Machine-learning estimates, not calculations

compound & theory & remark & work of separation [J/m²] \\
\hline
Pm-3m NdZn(110) on C2/m BaBiO3(10-1) & ML-predicted r2SCAN+rVV10 & this method failed a lab check: work of separation & 3.4 \\
Fm-3m Pt(100) on Pnnm NiSb2(010) & ML-predicted r2SCAN+rVV10 & - & 2.9 \\
Co(0001) on ReB2(10−10) (rhenium diboride structure) & ML-predicted r2SCAN+rVV10 & this method has passed no lab check, and failed one on pairs that react & 4.6 \\
LaSn3 (110) [Pm-3m]/YB4 (001) [P4/mbm] & ML-predicted r2SCAN+rVV10 & - & 2.5 \\
AuSn (10-10) [P63/mmc]/La (100) [Fm-3m] & ML-predicted r2SCAN+rVV10 & - & 2.7 \\
HfSi2 (010) [Cmcm]/YB4 (001) [P4/mbm] & ML-predicted r2SCAN+rVV10 & - & 4.5 \\
Y (0001) on HfGeO4 (001) & ML-predicted r2SCAN+rVV10 & this method failed a lab check: a work of adhesion's change between two substrates & 3.7 \\
Ta5N6 (0001) [P63/mcm]/TlI (010) [Cmcm] & ML-predicted r2SCAN+rVV10 & this method failed a lab check: work of separation & 1.3 \\
Ta2C (01-11) [P-3m1]/ScB2 (0001) [P6/mmm] & ML-predicted r2SCAN+rVV10 & - & 5.4 \\
PrB6 (111) [Pm-3m]/WSi2 (110) [I4/mmm] & ML-predicted r2SCAN+rVV10 & - & 2.4 \\
P4/mbm Hf3Ge2(100) on Im-3m Mo(110) & ML-predicted r2SCAN+rVV10 & - & 4 \\
ScSi (010) [Cmcm]/Zn3Mo2O9 (001) [P21/m] & ML-predicted r2SCAN+rVV10 & this method failed a lab check: work of separation & 2.1 \\
MgO (100) [Fm-3m]/CaMg2As2 (10-11) [P-3m1] & ML-predicted r2SCAN+rVV10 & - & 0.5 \\
TiAl (101) [P4/mmm]/Cs2TeBr6 (111) [Fm-3m] & ML-predicted r2SCAN+rVV10 & this method failed a lab check: work of separation & 1.1 \\
Pnma MoGe2(001) on R-3m PtCoO2(0001) & ML-predicted r2SCAN+rVV10 & - & 5.1 \\
Re (0001) [P63/mmc]/Ir2Si (001) [Pnma] & ML-predicted r2SCAN+rVV10 & - & 4.4 \\